Surrogate-model predictions

| compound | space group | case | functional | remark | result |
|---|---|---|---|---|---|
| wurtzite GaN | P63mc | F on N's site next to Se on N's site | ML-DFT-HSE06 | shallow levels aren't counted | transition level above valence band (+3/+1) 1.95 eV |
| HfSiO4 | I41/amd | Mg on Si's site next to interstitial Co | ML-DFT-HSE06 | - | binding energy (positive if they attract) (Mg_Si(0) + Co_i(+3) → Mg_Si–Co_i(+3)) 1.41 eV |
| ceria (CeO2) | Fm-3m | Sn on Ce's site next to Zn on Ce's site | ML-DFT-HSE06 | shallow levels aren't counted | transition level above valence band (+2/+1) 0.49 eV |
| hexagonal La2O3 | - | vacancy–nickel complex (Va_La–Ni_i) | estimated DFT-HSE06 | - | binding energy (positive if they attract) (v_La(-3) + Ni_i(+1) → v_La–Ni_i(-2)) 1.85 eV |
| cubic Y2O3 | Ia-3 | Cu on Y's site next to Si on O's site | ML-predicted DFT-HSE06 | shallow levels aren't counted | transition level above valence band (-2/-3) 4.3 eV |
| α-quartz SiO2 | - | germanium–chromium complex (Ge_Si–Cr_i) | estimated DFT-HSE06 | shallow levels aren't counted | transition level above valence band (-1/-2) 7.37 eV |
| 4H-SiC | P6_3mc | chromium–nitrogen complex (Cr_i–N_i) | ML-predicted DFT-HSE06 | - | binding energy (positive if they attract) (between neutral defects) 2.63 eV |
| alpha-quartz GeO2 | - | carbon–sulfur complex (CO–SO) | surrogate DFT-HSE06 | - | binding energy (positive if they attract) (C_O(+2) + S_O(0) → C_O–S_O(+2)) 1.67 eV |
| Si | - | gold–gold complex (AuSi–AuSi) | ML-DFT-HSE06 | - | binding energy (positive if they attract) (Au_Si(0) + Au_Si(+1) → Au_Si–Au_Si(+1)) 1.45 eV |
| alpha-Al2O3 | R-3c | Si on Al's site next to Si on Al's site | ML-predicted DFT-HSE06 | - | binding energy (positive if they attract) (Si_Al(-1) + Si_Al(+1) → Si_Al–Si_Al(0)) 1.1 eV |
| 2H-MoS2 | P6_3/mmc | sodium–tellurium complex (NaMo–TeS) | ML-estimated DFT-HSE06 | shallow levels aren't counted | transition level above valence band (-2/-3) 1.17 eV |
| AlN | - | cadmium–sulfur complex (CdAl–SN) | ML-DFT-HSE06 | - | binding energy (positive if they attract) (Cd_Al(-1) + S_N(+1) → Cd_Al–S_N(0)) 0.77 eV |
| cubic C | Fd-3m | silicon–carbon complex (Si_C–C_i) | surrogate DFT-HSE06 | shallow levels aren't counted | transition level above valence band (-1/-2) 4.59 eV |
| WS2 | P63/mmc | Cl migration by the interstitial mechanism, bulk 2H, charge -1 | ML-predicted DFT-r2SCAN | - | migration barrier 0.92 eV |
| zinc-blende BAs | - | cobalt–oxygen complex (Co_i–O_i) | ML-DFT-HSE06 | - | binding energy (positive if they attract) (Fermi level at mid-gap) 0.44 eV |
| cubic BN | - | carbon–cobalt complex (C_B–Co_i) | estimated DFT-HSE06 | - | binding energy (positive if they attract) (C_B(-1) + Co_i(0) → C_B–Co_i(-1)) 2.27 eV |